A machine-learned model estimated all of the following values to approximate the stated functional; they are not calculations or measurements. Some random noise has been added.

Our ML-predicted hybrid DFT (HSE06) estimate of the total cluster binding energy for a single Sn2BiV defect in diamond cubic silicon (remark: all defects neutral) is 3.6 eV.
The predicted binding energy of the complex (neutral pair from neutral constituents, energy cost of separating the pair) for the Ta_i-O_Si complex in elemental silicon-I, using ML-predicted hybrid DFT (HSE06), is about 2.4 eV.
For the TiCu₂Al/Si(111) interface with one aluminum atom in place of a host Si atom (remark: an idealized interface), ML-predicted DFT (r2SCAN) gives the segregation energy (best interface site versus semiconductor bulk, negative values favour pile-up) as -1.6 eV.
The ML-predicted DFT (r2SCAN) segregation energy (dopant energy at the best interface site minus that inside the semiconductor) for the Sn/Si(110) interface with an interstitial zirconium atom (remark: an idealized interface) is about -2.5 eV.
Note that the ML-predicted DFT (r2SCAN) dopant segregation energy (best interface site relative to the semiconductor interior, negative if the interface is preferred) for phosphorus on a host lattice site at the boundary between SiGe(100) and a film of Sr (remark: an idealized interface) is about -1.61 eV.
The binding energy (positive if they attract) (between neutral defects) that ML-predicted hybrid DFT (HSE06) assigns to the molybdenum–antimony complex (Mo_i–Sb_O) in cuprite (Cu2O) is 1.9 eV.
The ML-predicted hybrid DFT (HSE06) functional places the binding energy (positive if they attract) (between neutral defects) for a complex of an interstitial vanadium atom and Ge-site Li in zincblende Si0.5Ge0.5 (atomically ordered alloy) at 2.42 eV.
Q: What is the ML-predicted hybrid DFT (HSE06) vacancy-dopant cluster binding energy (amount by which the neutral cluster lies below all its isolated neutral parts) for the dopant-decorated vacancy NAl3V in diamond-cubic germanium? A: 3.02 eV.
In the case of Sc replacing Ge complexed with Zn replacing Si in zincblende SiGe (ordered alloy phase), the E_bind for neutral pair from neutral constituents (positive means attraction) from ML-predicted hybrid DFT (HSE06) is about 1.1 eV.
With exchange and correlation described by ML-predicted hybrid DFT (HSE06), the Eb (neutral defects, > 0 is attractive) for La on Si's site next to N on Ge's site in zinc-blende SiGe (F-43m, an ordered alloy) is 3.26 eV.
This section concerns a substitutional niobium impurity at the germanium site paired with a substitutional gold impurity at the germanium site in quartz-type GeO<sub>2</sub>, whose binding energy (positive if they attract) (between neutral defects) in ML-predicted hybrid DFT (HSE06) is 4.02 eV.
Evaluating the work of separation (relaxed separated slabs minus the joined interface, per unit area, with the impurity on its preferred side) for Pt(111) on SnO₂(101) (rutile type) with an amount of carbon equivalent to 0.41 ML between them (remark: not checked against measurements) with ML-predicted DFT (r2SCAN) gives 1.45 J/m².
The energy of segregation (dopant at the optimal interface site minus dopant in the semiconductor) obtained with ML-predicted DFT (r2SCAN) for the selenium-on-Si substitution located at the SiGe(110)/GdSi boundary (remark: an idealized interface) is -4.15 eV.
Note that the ML-predicted r2SCAN+rVV10 relaxed adhesion energy (work per area to split the interface, minimized over which surface keeps the impurity) for W(110)/La₂SiO₅(1̄01) (X1 oxyorthosilicate type) with chlorine at 6.9 atoms per nm² between film and substrate (remark: this method failed a lab check: a work of adhesion's change between two substrates) is about 0.5 J/m².
[ML-predicted DFT (r2SCAN)] The energy of segregation (dopant at the optimal interface site minus dopant in the semiconductor) for the silver interstitial at the interface that Si(100) forms with ScNiSi (remark: an idealized interface) is -2.4 eV.
Next is a complex of tantalum substituting for Mo and hafnium at a site normally held by Mo at nearest-neighbour separation in monolayer MoS₂, where ML-predicted hybrid DFT (HSE06) puts the defect binding energy (pair and separate parts all uncharged, positive means bound) at 0.91 eV.
